Rough figures, taken from calculations and perturbed at random

Formula	Symmetry	Case	Functional	Remark	Result
HfZrO4	Pc	single Ta atom replacing Hf directly beside the Zr monovacancy, an ordered alloy	approximate HSE06	the host may rearrange around Ta_Hf–v_Zr(0); Ta_Hf–v_Zr can rearrange into a lower defect; v_Zr(0) can rearrange into a lower defect; the host may rearrange around v_Zr(0); v_Zr can rearrange into a lower defect	binding energy of the neutral pair 3.67 eV
zircon, ZrSiO4	-	Y at a site normally held by Zr immediately neighbouring substitutional N on the O site	approximate HSE06	-	binding energy of the pair in charge state -1 0.09 eV
4H-SiC	P63mc	Mg occupying one Si site in the first coordination shell of P occupying one C site	approximate HSE06	-	binding energy (positive if they attract) (Mg_Si(-1) + P_C(+1) → Mg_Si–P_C(0)) 0.57 eV
β-Ga2O3	-	Sn-on-Ga substitution as a nearest neighbour of the O vacancy	approximate HSE06	-	binding energy with pair and constituents neutral 0.98 eV
diamond cubic Si	Fd-3m	zinc atom occupying a silicon site next to interstitial carbon	approximate HSE06	Zn_Si–C_i(0) can rearrange into a lower defect; Zn_Si–C_i(0) has rearranged away from the named sites; the host may rearrange around Zn_Si–C_i(0); Zn_Si–C_i can rearrange into a lower defect	binding energy of the neutral pair 1.57 eV
wurtzite GaN	P63mc	V_Ga-F_i complex	approximate HSE06	v_Ga–F_i can rearrange into a lower defect; F_i can rearrange into a lower defect	binding energy of the +1 complex 3.09 eV
bixbyite In2O3	-	nearest-neighbor pair of Mo at an In site and a Ge atom occupying an In site	approximate HSE06	-	fixed-charge binding energy for Ge_In(+1) + Mo_In(+3) → Ge_In–Mo_In(+4) -0.55 eV
ZB InP	-	complex of a Cd atom occupying an In site and Zn at an In site	approximate HSE06	Cd_In–Zn_In(-1) may not be converged	energy gain upon Cd_In(-1) + Zn_In(-1) + h⁺ → Cd_In–Zn_In(-1) -0.08 eV
anatase TiO2	-	Nb_Ti-V_Ti pair	approximate HSE06	-	complex binding energy, Nb_Ti(+1) + v_Ti(-4) → Nb_Ti–v_Ti(-3) 0.53 eV
monoclinic HfO2	-	silicon replacing a hafnium atom next to an extra, interstitial copper atom	approximate HSE06	-	binding energy (attraction positive) for Si_Hf(+1) + Cu_i(+2) → Si_Hf–Cu_i(+3) 1.25 eV
α-Al2O3	-	N_O-N_O complex	approximate HSE06	N_O–N_O(+4) may not be converged; the host may rearrange around N_O–N_O(+4)	energy lowering upon pairing, N_O(+2) + N_O(+2) → N_O–N_O(+4) 2.2 eV
monoclinic ZrO2	-	Sr on Zr's site next to Ti on Zr's site	approximate HSE06	-	complex binding energy for total charge -2 0.34 eV
germanium	-	Al_Ge-F_i pair	approximate HSE06	-	binding energy, neutral complex from neutral partners 1.83 eV
wurtzite AlN	-	nearest-neighbor pair of a B_Al substitution and B replacing an Al atom	approximate HSE06	some electrons of B_Al–B_Al(-2) may be the host's own	pair binding energy (B_Al(0) + B_Al(0) + 2 e⁻ → B_Al–B_Al(-2)) 1.19 eV
rutile SnO2	P42/mnm	substitutional antimony on the tin sublattice beside gallium on the tin site	approximate HSE06	-	complex binding energy for total charge +1 0.48 eV
quartz (SiO2)	P3221	As on Si's site next to interstitial F	approximate HSE06	the host may rearrange around As_Si–F_i(-2); F_i can rearrange into a lower defect	fixed-charge binding energy (q = -2) -0.42 eV
InGaZnO4	P2/m	Al on Ga's site next to N on O's site, an ordered alloy	approximate HSE06	-	binding energy for Al_Ga(0) + N_O(-1) → Al_Ga–N_O(-1) 0.2 eV
zinc-blende GaAs	F-43m	N on the As sublattice and one O atom in place of a host As atom on neighbouring sites	approximate HSE06	-	binding energy (positive if they attract) (between neutral defects) 0.5 eV
zinc-blende BAs	-	C replacing an As atom next to a vacant B site	approximate HSE06	-	pair binding energy (C_As(-1) + v_B(-1) → C_As–v_B(-2)) -0.28 eV
hexagonal La2O3	-	strontium in place of one lanthanum atom paired with a hydrogen atom at an interstitial site	approximate HSE06	the host may rearrange around Sr_La–H_i(+1)	defect-pair binding energy for Sr_La(0) + H_i(+1) → Sr_La–H_i(+1) 0.85 eV
antiferrodistortive SrTiO3	-	H interstitial next to an extra, interstitial H atom	approximate HSE06	sensitive to the host's soft mode; the perfect host can distort, which the reference lacks	binding energy (Fermi level at the host's own trapped hole's level) -0.14 eV
SiGe, ordered as zinc blende (the real alloy is random)	-	O atom at an interstitial site beside interstitial H	approximate HSE06	-	energy released by the reaction H_i(+1) + O_i(0) → H_i–O_i(+1) 0.66 eV
β-Si3N4	-	P_Si-P_Si complex	approximate HSE06	-	pair binding energy for a Fermi level at mid-gap -0.48 eV
diamond	-	nearest-neighbour configuration of P at a site normally held by C and one P atom in place of a host C atom	approximate HSE06	P_C–P_C(-2) has rearranged away from the named sites; the host may rearrange around P_C–P_C(-2)	fixed-charge binding energy (q = -2) 4.11 eV